formula & symmetry & system & theory & remark & result \\
\hline
Al$_{22}$Ba$_{2}$Mg$_{2}$Rh$_{7}$ & Cmmm & (1 1 1) slab & ML-RPBE & - & adsorption energy of O by RPBE -1.85 eV \\
Pt3Fe on amorphous ZrO2 & - & - & ML-DFT-r2SCAN & a learned potential made the glass & unrelaxed work of separation 1.67 J/m² \\
C$_{18}$H$_{24}$Cl$_{2}$N$_{4}$O$_{2}$ & P$\bar{1}$ & - & ML-r2SCAN+rVV10 & - & bulk modulus 14.1 GPa \\
amorphous Hf86Si14 oxide & - & - & ML-DFT-r2SCAN & a learned potential made the glass & static dielectric constant 16.4 \\
Cr$_{2}$Sb & Fm$\bar{3}$m & (1 1 0) slab & ML-RPBE & - & adsorption energy of OH by RPBE -0.73 eV \\
In$_{3}$Re$_{10}$Sb$_{3}$ & P$\bar{6}$2m & - & ML-DFT-r2SCAN & - & bulk modulus 165 GPa \\
BaMg$_{2}$N$_{4}$W & I$\bar{4}$2m & (1 0 0) slab & ML-DFT-r2SCAN & - & surface energy 1.37 J/m² \\
Ca$_{4}$CdO$_{5}$ & P3m1 & - & ML-HSEsol & - & estimated band gap 2.85 eV \\
amorphous In58Sn28Ga14 oxide & - & - & ML-r2SCAN+rVV10 & a learned potential made the glass & formation energy -1.80 eV/atom \\
amorphous silicon strontium aluminum oxynitride (Sr/(Si+Sr+Al) = 0.31, Al/(Si+Sr+Al) = 0.12, N/(N+O) = 0.36) & - & - & ML-r2SCAN+rVV10 & a learned potential made the glass & Young's modulus 96 GPa \\
amorphous Si$_{0.59}$Al$_{0.37}$Ti$_{0.04}$O$_{1.815}$ & - & - & an ML model of a learned potential & - & density 2.38 g/cm³ \\
amorphous Si$_{0.8}$Y$_{0.2}$O$_{1.9}$ & - & - & ML-r2SCAN with HSE06's shift & a learned potential made the glass; this method failed a lab check & estimated Tauc gap 6.65 eV \\
Mg3HfAu4 & P4/mmm & - & ML-DFT-r2SCAN & - & bulk modulus 105 GPa \\
MoSi2 on CdSe(000-1) & - & - & ML-DFT-r2SCAN & - & interface energy 1.83 J/m² \\
film of rhombohedral MgTiO$_{3}$(0001) on orthorhombic Na$_{2}$PtO$_{2}$(001) & - & - & ML-r2SCAN+rVV10 & this method failed a lab check & work of separation 1.65 J/m² \\
CoAl(110) coating on B-ended MoB$_{2}$(0001) & - & - & ML-r2SCAN+rVV10 & this method failed a lab check & work of separation 3.86 J/m² \\